a cubic RuAl (110)/Y (100) [Fm-3m] junction was studied in ML-r2SCAN+rVV10 (remark: this method failed a lab check), where its work of separation equals 3.2 J m-2.

an orthorhombic SrBi2Ta2O9 (100)/orthorhombic TiSi (210) junction was studied in ML-r2SCAN+rVV10 (remark: this method failed a lab check), where its work of separation equals 2.1 J m-2.

a fcc Al (100)/orthorhombic Ir2Si (100) junction was studied in ML-r2SCAN+rVV10 (remark: this method failed a lab check), where its work of separation equals 5.2 J m-2.

Within ML-r2SCAN+rVV10, a cubic RuS2 (100)/cubic Li2AgSb (100) junction (remark: this method failed a lab check) is found to have a work of separation of 1.2 J m-2.

Within ML-r2SCAN+rVV10, Fm-3m Na2Se(111) on P63/mmc SrCuAs(0001) (remark: this method failed a lab check) is found to have a work of separation of 0.8 J m-2.

a monoclinic HfTe3 (001)/rhombohedral Al2O3 (01-12) junction was studied in ML-r2SCAN+rVV10 (remark: this method failed a lab check), where its work of separation equals 0.4 J m-2.

Within ML-r2SCAN+rVV10, a trigonal ZrS2 (0001)/tetragonal Si3Ge (112) [diamond structure (110)] junction (remark: this method failed a lab check) is found to have a work of separation of 0.7 J m-2.

Within ML-r2SCAN+rVV10, a cubic GaAs (100)/monoclinic Nb2O5 (001) junction (remark: this method failed a lab check) is found to have a work of separation of 0.7 J m-2.

Within ML-r2SCAN+rVV10, Pm-3m NiAl(110) on P-3m1 Sc2C(0001) (remark: this method failed a lab check) is found to have a work of separation of 3.1 J m-2.

Within ML-r2SCAN+rVV10, Fm-3m PbSe(111) on P-1 In4Sn3O12(001), fit 2 (remark: this method failed a lab check) is found to have a work of separation of 0.7 J m-2.

F-43m InAs(110) on P42/nmc HfO2(100), fit 4 was studied in ML-r2SCAN+rVV10 (remark: this method failed a lab check), where its work of separation equals 0.7 J m-2.

Within ML-r2SCAN+rVV10, an orthorhombic ZrTe5 (021)/monoclinic SrAl4O7 (001) junction (remark: this method failed a lab check) is found to have a work of separation of 0.6 J m-2.

P4/nmm Ba2OTe(001) on Fddd TiSi2(111), fit 2 was studied in ML-r2SCAN+rVV10 (remark: this method failed a lab check), where its work of separation equals 0.5 J m-2.

Within ML-r2SCAN+rVV10, a bcc Li (110)/cubic GaN (110) junction (remark: this method failed a lab check) is found to have a work of separation of 2.0 J m-2.

Within ML-r2SCAN+rVV10, a tetragonal BaSe3 (100)/monoclinic YTaO4 (010) junction (remark: this method failed a lab check) is found to have a work of separation of 0.5 J m-2.

Within ML-r2SCAN+rVV10, a cubic MgPd (110)/tetragonal CuAl2 (211) junction (remark: this method failed a lab check) is found to have a work of separation of 2.5 J m-2.

a tetragonal YSi2 (101)/orthorhombic PbBr2 (001) junction was studied in ML-r2SCAN+rVV10 (remark: this method failed a lab check), where its work of separation equals 0.7 J m-2.

Within ML-r2SCAN+rVV10, a cubic Rb2O (100)/tetragonal TiGa3 (001) junction (remark: this method failed a lab check) is found to have a work of separation of 0.4 J m-2.

Within ML-r2SCAN+rVV10, a cubic BaO (100)/cubic Cu3Au (100) junction, coincidence cell 2 (remark: this method failed a lab check) is found to have a work of separation of 1.2 J m-2.

Within ML-r2SCAN+rVV10, a cubic PbS (100)/orthorhombic Si2N2O (110) junction (remark: this method failed a lab check) is found to have a work of separation of 1.2 J m-2.

F-43m ZnSe(100) on P63/mmc BP(0001) was studied in ML-r2SCAN+rVV10 (remark: this method failed a lab check), where its work of separation equals 0.4 J m-2.

Within ML-r2SCAN+rVV10, a cubic CdS (100)/rhombohedral MgPSe3 (0001) junction (remark: this method failed a lab check) is found to have a work of separation of 0.3 J m-2.

Within ML-r2SCAN+rVV10, a cubic IrP3 (110)/tetragonal InGaAs2 (001) [zincblende (100)] junction, coincidence cell 2 (remark: this method failed a lab check) is found to have a work of separation of 1.6 J m-2.

P42/mnm RuO2(100) on P31c Si3N4(10-10) was studied in ML-r2SCAN+rVV10 (remark: this method failed a lab check), where its work of separation equals 2.6 J m-2.

Within ML-r2SCAN+rVV10, a hexagonal AlN (0001)B/cubic AlAs (111)A junction (remark: this method failed a lab check) is found to have a work of separation of 3.8 J m-2.

Pbam Ca2SnO4(010) on Pn-3m Cu2O(110) was studied in ML-r2SCAN+rVV10 (remark: this method failed a lab check), where its work of separation equals 1.7 J m-2.

a trigonal Mg4Ta2O9 (0001)/cubic Mg2Sn (111) junction was studied in ML-r2SCAN+rVV10 (remark: this method failed a lab check), where its work of separation equals 1.3 J m-2.

Fm-3m HgF2(110) on P63/mmc Ru(0001), fit 3 was studied in ML-r2SCAN+rVV10 (remark: this method failed a lab check), where its work of separation equals 2.2 J m-2.

a monoclinic BiS2 (10-1)/ε-GaSe (0001) junction was studied in ML-r2SCAN+rVV10 (remark: this method failed a lab check), where its work of separation equals 0.3 J m-2.

Within ML-r2SCAN+rVV10, a rock-salt KI (110)/cubic BaSnO3 (110) junction, coincidence cell 2 (remark: this method failed a lab check) is found to have a work of separation of 0.7 J m-2.

a monoclinic Y2Si2O7 (110)/rhombohedral LaCuO2 (01-12) junction was studied in ML-r2SCAN+rVV10 (remark: this method failed a lab check), where its work of separation equals 1.3 J m-2.

a tetragonal Zr3GeO8 (001)/tetragonal SrMoO4 (001) junction, coincidence cell 2 was studied in ML-r2SCAN+rVV10 (remark: this method failed a lab check), where its work of separation equals 1.8 J m-2.